crystal  space group  method  estimated band gap [eV]
triclinic Ba$_2$Ta$_3$AgBi$_4$  No. 1  ML-r2SCAN+rVV10  0.00